Machine-learning estimates, not calculations

A K atom at an interstitial site beside Mo in place of one Si atom in sinoite (Si2N2O) was studied in ML-estimated HSE06, where its energy lowering upon pairing, Mo_Si(0) + K_i(-1) → Mo_Si–K_i(-1) equals 2.35 eV.
Ba on Zr's site next to Hf on Zr's site in monoclinic ZrO2 was studied in ML-predicted HSE06 (remark: shallow levels aren't counted), where its thermodynamic charge transition level (0/-2) from the valence band equals 1.59 eV.
A Mg atom occupying a C site paired with an extra, interstitial Ni atom in diamond (C) was studied in ML-estimated HSE06, where its pair binding energy at total charge +1 equals 3.64 eV.
The B_Ge-Pd_Ge complex in zinc-blende SiGe (an ordered alloy) was studied in ML-HSE06 (remark: shallow levels aren't counted), where its transition level below conduction band (-1/-2) equals 0.26 eV.
Within ML-estimated HSE06, a nearest-neighbor pair of an O_i interstitial and substitutional beryllium on the zinc sublattice in crystalline InGaZnO4, with Ga and Zn ordered in rows is found to have a stabilization energy of the pair in Be_Zn(0) + O_i(+1) → Be_Zn–O_i(+1) of 0.7 eV.
An extra H atom between lattice sites with Cl at an interstitial site as its nearest neighbour in wurtzite GaN was studied in estimated HSE06 (remark: shallow levels aren't counted), where its transition level for +2/+1 relative to the VBM equals 1.75 eV.
Within ML-predicted HSE06, a titanium atom occupying a tungsten site paired with a V_S vacancy in tungstenite (WS2) (P63/mmc) is found to have a binding energy of the complex formed via Ti_W(-2) + v_S(0) → Ti_W–v_S(-2) of 0.22 eV.
The +2 state of Ca in interstitial configuration in BN (zinc-blende) was studied in ML-r2SCAN, where its long-range migration barrier equals 2 eV.
Ca in place of one Al atom paired with a W_Al substitution in wurtzite AlN was studied in surrogate HSE06, where its fixed-charge binding energy (q = +2) equals 1.65 eV.
The +2 state of Fe interstitial in SnO2 (P42/mnm) (rutile) was studied in ML-estimated HSE06, where its activation energy for migration equals 0.59 eV.
Be on Si's site next to Zn on Si's site in 4H-SiC was studied in ML-HSE06, where its binding energy (positive if they attract) (Be_Si(-2) + Zn_Si(-2) → Be_Si–Zn_Si(-4)) equals -1.85 eV.
Within ML-predicted HSE06, the Ca monovacancy paired with C at a site normally held by F at nearest-neighbour distance in fluorite CaF2 (remark: shallow levels aren't counted) is found to have a transition level above valence band (+1/0) of 4.97 eV.
Selenium on the oxygen site next to silicon at an oxygen site in monoclinic HfO2 was studied in ML-estimated HSE06 (remark: shallow levels aren't counted), where its ε(+4/+2) measured down from the conduction band edge equals 3.19 eV.
The first-neighbour pair formed by substitutional In on the Si site and an extra Mn atom between lattice sites in diamond cubic Si (Fd-3m) was studied in ML-HSE06, where its pair binding energy (In_Si(-1) + Mn_i(+2) → In_Si–Mn_i(+1)) equals 1.15 eV.
Within ML-HSE06, the Al_Ga-La_Ga complex in β-Ga2O3 (C2/m) is found to have a pair binding energy (Al_Ga(0) + La_Ga(0) → Al_Ga–La_Ga(0)) of 0.06 eV.
Within ML-estimated HSE06, the Ga_Sb-Lu_Ga complex in zinc-blende GaSb is found to have a binding energy for all-neutral constituents of 0.39 eV.
Nb migration by the interstitial mechanism in ZnTe (F-43m) (zinc-blende, charge +2) was studied in surrogate r2SCAN, where its migration energy equals 1.09 eV.
The Mg_Sc-C_i pair in cubic Sc2O3 was studied in ML-HSE06, where its neutral binding energy equals 3.26 eV.
A B_Si substitution next to substitutional C on the Si sublattice in β-Si3N4 was studied in ML-predicted HSE06, where its binding energy (positive if they attract) (B_Si(-1) + C_Si(0) → B_Si–C_Si(-1)) equals 0.07 eV.
Within surrogate HSE06, the nearest-neighbour pair of one K atom in place of a host La atom and Na occupying one Al site in rhombohedral LaAlO3 is found to have an association energy for K_La(0) + Na_Al(0) → K_La–Na_Al(0) of 1.07 eV.
Within surrogate HSE06, one Li atom in place of a host Al atom next to C substituting for O in sapphire (Al2O3) is found to have a binding energy (positive if they attract) (C_O(+4) + Li_Al(0) → C_O–Li_Al(+4)) of 5.61 eV.
Within surrogate HSE06, Lu substituting for In next to Mg on the Ga site in CuAu-I ordered InGaAs2 (P-4m2) (an ordered alloy) is found to have a binding energy (positive if they attract) (Lu_In(0) + Mg_Ga(-1) → Lu_In–Mg_Ga(-1)) of -0.03 eV.
Within ML-estimated HSE06, the Mn_Ga-Si_As complex in zinc-blende GaAs (F-43m) is found to have a binding energy (positive if they attract) (Mn_Ga(+1) + Si_As(-1) → Mn_Ga–Si_As(0)) of 0.53 eV.
Within ML-estimated HSE06, a nearest-neighbor pair of a Na interstitial and Sc on the La site in hexagonal La2O3 is found to have a defect-pair binding energy for Sc_La(0) + Na_i(+1) → Sc_La–Na_i(+1) of 0.4 eV.
Within ML-estimated HSE06, the nearest-neighbour pair of a single Cl atom replacing O and the Zn_i defect in wurtzite ZnO (P63mc) is found to have a binding energy, neutral complex from neutral partners of -0.62 eV.
Cu on the In site paired with a In vacancy carrying total charge -4 in bixbyite In2O3 was studied in estimated r2SCAN, where its energy barrier for diffusion (excluding formation) equals 1.96 eV.
Sn on In's site next to interstitial Mn in zinc-blende InP was studied in ML-HSE06, where its binding energy for Sn_In(+1) + Mn_i(0) → Sn_In–Mn_i(+1) equals 0.05 eV.
Within estimated HSE06, F substituting for O immediately neighbouring C at an interstitial site in quartz (SiO2) (P3221) is found to have a binding energy of the complex formed via F_O(-1) + C_i(0) → F_O–C_i(-1) of 4.02 eV.
Within surrogate HSE06, substitutional Y on the Hf site paired with a single Ag atom replacing Hf at nearest-neighbour distance in hafnon, HfSiO4 (remark: shallow levels aren't counted) is found to have an energy of the -1/-2 transition above the valence band top of 1.04 eV.
Within ML-predicted HSE06, a complex of a potassium atom occupying a titanium site and a Be_i interstitial in rutile TiO2 (P42/mnm) is found to have a binding energy (positive if they attract) (Fermi level at the host's own trapped hole's level) of 0.1 eV.
The Mo_W-Ta_W pair in bulk 2H-WSe2 was studied in ML-predicted HSE06, where its Fermi-level-dependent binding energy at mid-gap equals -0.16 eV.
Within ML-HSE06, Ti on Mo's site next to interstitial F in bulk 2H-MoS2 is found to have a Fermi-level-dependent binding energy at mid-gap of -0.23 eV.